Q: What does ML-r2SCAN+rVV10 give for C11H11AsO3S [P-1, triclinic]?
A: The valence-band hole effective mass is 7.5 m0.

Q: What does ML-DFT-r2SCAN give for LiBi2PO6 [P1, triclinic]?
A: The valence-band hole effective mass is 1.74 m0.